Estimated by a model fitted to DFT

| Compound | Functional | Remark | Interfacial work of separation [J/m^2] |
|---|---|---|---|
| RhSi(100)/WP₂(010) | surrogate r2SCAN+rVV10 | - | 1.78 |
| AgMg(110) on O-ended PdCoO2(0001) (delafossite structure) | surrogate r2SCAN+rVV10 | this method has passed no lab check, and failed one on pairs that react | 3.96 |
| Pnma NiSi(111) on Fm-3m Cs2TeCl6(110) | surrogate r2SCAN+rVV10 | this method failed a lab check: work of separation | 0.75 |
| P63/mcm Y5Si3(10-10) on Pm-3m TmAu(110) | surrogate r2SCAN+rVV10 | - | 2.45 |